F6 In1 Y1 [Fm3̄m] by ML-r2SCAN => bandgap (r2SCAN, SOC not included) 6.87 eV